# Estimates from a network trained on simulations for known or invented materials

Within ML-DFT-r2SCAN, the (130) face of YMgB₄ [Pbam] is found to have a hydrogen adsorption energy calculated with the r²SCAN functional of -1.3 eV.
Within ML-r2SCAN+rVV10, Ag₂CdGeSe₂O₂ [C2] (remark: without LO-TO splitting) is found to have a highest optical phonon frequency at Γ of 683 cm-1.
melt-quenched amorphous 33.1Y₂O₃-49.6SiO₂-17.3Al₂O₃ (mol%) was studied in ML-DFT-r2SCAN (remark: a learned potential made the glass), where its predicted E_gap (incl. tail states) equals 4.5 eV.
Within ML-r2SCANh, Tb₂FeCrO₆ [P2₁/c] is found to have a total (electronic + ionic) dielectric constant of 19.
amorphous Nb64P27Al9 oxide was studied in ML-r2SCAN+rVV10 (remark: a learned potential made the glass), where its Young modulus equals 60 GPa.
CsHf₉Sc₃Cu₆ [Pmc2₁] was studied in ML-DFT-r2SCAN, where its predicted E_gap equals 0.0 eV.
Within ML-DFT-HSE06, MnMo₂O₆ [Pnma] is found to have a total (electronic + ionic) dielectric constant of 26.
Zn₄AsTeSeI [I4̄] was studied in ML-r2SCAN, without spin-orbit coupling, over all directions, where its electron effective mass equals 0.14 m_e.
Within ML-DFT-r2SCAN, Li₃OBr [Pm3̄m] is found to have an optical dielectric constant calculated with r2SCAN of 3.3.
Within ML-DFT-r2SCAN, Nb8MoIr2Pt2 [C2/m] is found to have a formation energy from the elements of -0.4 eV per atom.
MoO₃F [P1] was studied in ML-r2SCAN+rVV10, where its electron effective mass equals 1.6 m_e.
Within ML-r2SCAN+rVV10 with HSE06 band edges, an Au(111)/Ca₂Ge(001) stack (remark: this method failed a lab check) is found to have a Schottky barrier to the conduction band of 0.7 eV.
Pd5TlAs [P4/mmm] was studied in ML-DFT-r2SCAN, where its intrinsic resistivity at 300 K equals 13 μΩ-cm.
Ag(111) on YOF(0001) (rhombohedral oxyfluoride structure) was studied in ML-r2SCAN+rVV10 with HSE06 band edges, where its Schottky barrier to the conduction band equals 3.2 eV.
Within ML-DFT-r2SCAN, Mg2Nb2Cu2Pd2Ru [P-3m1] is found to have a formation energy from the elements of -0.2 eV per atom.
Within ML-r2SCAN with HSE06 band edges, Fe on C's site in K2Fe(CO3)2 [C2/m] (in the growth that favours it most) (remark: further charges may be stable) is found to have a formation energy for EF in the middle of the band gap of 1.1 eV.
Within ML-DFT-HSE06, BaSrMnSe3 [Cmcm] is found to have an electronic part of the relative permittivity (εel) of 5.1.
P-3m1 CaMg2Sb2(0001) on P21/c TaON(100) was studied in ML-r2SCAN+rVV10 with HSE06 band edges, where its valence-band offset (film minus the substrate) equals 2.9 eV.
Ir₄Ga₃Au [P4/mmm] was studied in ML-DFT-r2SCAN, where its bare plasma frequency ωpl equals 5.2 eV.
Within ML-r2SCANh, Tl₂Cu₂Zr₃S₈ [C2/m] is found to have an electronic part of the relative permittivity (εel) of 7.8.
Within ML-DFT-r2SCAN, the (111) face of Mn₂₃Si₆ [Fm3̄m] is found to have a workfunction of 4.0 eV.
A native As interstitial (Asᵢ) in AcMgAgAs₂ [P3m1] (in the growth that favours it most) was studied in ML-r2SCAN with HSE06 band edges (remark: further charges may be stable), where its formation energy for EF in the middle of the band gap equals 2.2 eV.
Within ML-r2SCAN+rVV10 with HSE06 band edges, Cu(001)/BeO(101̄0) is found to have a Schottky barrier to the conduction band of 5.2 eV.
Within ML-HSE06 + spin-orbit coupling, GaAs/In0.75Al0.25As0.5P0.5 on InAs(001) (remark: this method failed a lab check) is found to have a valence-band offset (first layer minus the second layer) of 0.5 eV.